{"compound": "Na2Mo4O13", "space_group": "P-1", "method": "ML-DD-r2SCANH with spin-orbit coupling", "predicted energy gap [eV]": 4.8}
{"compound": "LiInS2", "space_group": "I-42d", "method": "ML-GW (G₀W₀@HSE06)", "predicted energy gap [eV]": 4.1}
{"compound": "Tl3YBi2S6", "space_group": "C2/m", "method": "ML-HSE06", "predicted energy gap [eV]": 1.4}
{"compound": "CeMnF6", "space_group": "Fm-3m", "method": "ML-HSE06", "predicted energy gap [eV]": 1.8}
{"compound": "Na3Cr2CoO6", "space_group": "C2/m", "method": "ML-HSE06", "predicted energy gap [eV]": 4.3}
{"compound": "Rb3ScNb2O8", "space_group": "P-3m1", "method": "ML-G0W0 with spin-orbit coupling", "predicted energy gap [eV]": 6.7}
{"compound": "Y2CoAuC", "space_group": "P4/mmm", "method": "ML-HSE06", "predicted energy gap [eV]": 0.0}
{"compound": "MgZn2Se3", "space_group": "P42/mnm", "method": "ML-G0W0 with spin-orbit coupling", "predicted energy gap [eV]": 3.3}
{"compound": "MnBe11Zn3HgSe16", "space_group": "Ibam", "method": "ML-HSE06", "predicted energy gap [eV]": 2.5}
{"compound": "LaZnO2", "space_group": "P21/c", "method": "ML-HSE06", "predicted energy gap [eV]": 0.9}
{"compound": "La2Bi2Te3Se6", "space_group": "Cmcm", "method": "ML-HSE06", "predicted energy gap [eV]": 0.0}
{"compound": "BaZrMoO6", "space_group": "R3m", "method": "ML-HSE06", "predicted energy gap [eV]": 4.3}
{"compound": "Y24Al7FeO48", "space_group": "P-31c", "method": "ML-HSE06", "predicted energy gap [eV]": 3.9}
{"compound": "K2Na2P4O12·2H2O", "space_group": "P-1", "method": "ML-HSE06", "predicted energy gap [eV]": 7.3}
{"compound": "La4Ti5Si4Bi22", "space_group": "C2/m", "method": "ML-HSE06", "predicted energy gap [eV]": 0.0}
{"compound": "MgBiSe8IO21", "space_group": "I4/mmm", "method": "ML-GW (G₀W₀@r2SCAN)", "predicted energy gap [eV]": 4.6}
{"compound": "AlGeAsO6", "space_group": "P42nm", "method": "ML-HSE06", "predicted energy gap [eV]": 4.0}
{"compound": "Mg2HfSe4", "space_group": "R-3", "method": "ML-HSE06", "predicted energy gap [eV]": 2.2}
{"compound": "Tl3Mg2SnF9", "space_group": "P42mc", "method": "ML-HSE06", "predicted energy gap [eV]": 4.1}
{"compound": "Ca2BAs3Se8", "space_group": "P41212", "method": "ML-G0W0 with spin-orbit coupling", "predicted energy gap [eV]": 2.4}
{"compound": "Rb3Ce2LaSe6", "space_group": "C2/m", "method": "ML-HSE06", "predicted energy gap [eV]": 3.2}
{"compound": "LiAgHgGeS4", "space_group": "Pc", "method": "ML-DD-r2SCANH with spin-orbit coupling", "predicted energy gap [eV]": 2.6}
{"compound": "Ag2GeNiSe4", "space_group": "C2/m", "method": "ML-HSE06", "predicted energy gap [eV]": 0.2}
{"compound": "MgBeSn2P4", "space_group": "I-4", "method": "ML-HSE06+D3", "predicted energy gap [eV]": 1.9}
{"compound": "Sr4TiCuSb2O12", "space_group": "Cmmm", "method": "ML-HSE06", "predicted energy gap [eV]": 3.2}
{"compound": "K2Zn3Te4", "space_group": "C2/c", "method": "ML-G0W0 with spin-orbit coupling", "predicted energy gap [eV]": 2.8}
{"compound": "BiP24As7Se48", "space_group": "Cm", "method": "ML-HSE06", "predicted energy gap [eV]": 1.8}
{"compound": "AlPtV2O8", "space_group": "P21/c", "method": "ML-HSE06", "predicted energy gap [eV]": 1.9}
{"compound": "Ca2ZrF8", "space_group": "Cmce", "method": "an ML model of an optimally tuned hybrid", "predicted energy gap [eV]": 11.1}
{"compound": "Rb2Sr4SiTe3", "space_group": "Pmmn", "method": "ML-HSE06", "predicted energy gap [eV]": 1.1}
{"compound": "Ge2S3", "space_group": "C2/c", "method": "ML-HSE06", "predicted energy gap [eV]": 2.6}
{"compound": "Ge6Pb4Se5F10", "space_group": "R-3m", "method": "ML-HSE06", "predicted energy gap [eV]": 1.9}